Crystal, Space group, System, Method, Remark, Result
monoclinic C11H10O2, P2_1, -, ML-r2SCAN, -, ε_∞ (r2SCAN) 2.93
tetragonal magnesium sulfide (MgS), P4_2/mmc, point defect S_i, ML-r2SCAN with HSE06 band edges, further charges may be stable, (0/+) CTL above the VBM 0.57 eV
rhombohedral ScS2, R3m, (0001)-oriented surface, ML-r2SCAN+rVV10, -, E_surf 0.16 J m⁻²
CaAg/InGaP2(110) contact, -, -, ML-r2SCAN with HSE06 band edges, this method failed a lab check, Schottky barrier Φ_n 0.66 eV
hexagonal lanthanum (La), P6_3/mmc, Cu at infinite dilution, ML-r2SCAN, -, solution enthalpy referenced to the pure solute element 0.44 eV
Rb2Zr2Fe4TeN6, C2/m, -, ML-r2SCAN+rVV10, -, predicted bandgap energy 0.03 eV
tetragonal Hf2Be3O7, P-42_1m, -, ML-r2SCAN, -, formation energy per atom -3.27 eV per atom
monoclinic VTi2La2PO12, C2/c, -, ML-r2SCAN, -, r2SCAN-BTE orientationally averaged lattice thermal conductivity at 300 K in the isotopically pure limit 2.79 W/(m K)
amorphous GeSbSe (atomic ratio Ge:Sb:Se = 14:46:40), -, -, ML-r2SCAN, a learned potential made the glass, DC dielectric constant 29.3
monoclinic GaB2F8, C2/c, "(110)-oriented surface, from the bulk band edges", ML-r2SCAN+U, -, valence band maximum below the vacuum level 9.47 eV
orthorhombic Sn2RbK3S6, Pnma, (010)-oriented surface, ML-r2SCAN+rVV10, -, E_surf 0.32 J m⁻²
tetragonal BCu4As2, P4_2/mnm, "Cu_i migration, path: the easiest", ML-r2SCAN on a learned potential's paths, -, barrier height for migration 0.25 eV
hexagonal FeRe3, P6_3/mmc, (0001)-oriented surface, ML-r2SCAN, -, work function Φ 4.94 eV
Pd(001)/brookite-structured TiO2(110), -, -, ML-r2SCAN+rVV10 with HSE06 band edges, -, Schottky barrier Φ_n 0.71 eV
cubic molybdenum monocarbide (MoC), Pm-3m, (100)-oriented surface, ML-r2SCAN, -, E_surf 1.06 J m⁻²
two-layer Pd2TlTe3, -, -, ML-r2SCAN+rVV10, this method failed a lab check, energy per unit area required to separate the layers 0.592 J m⁻²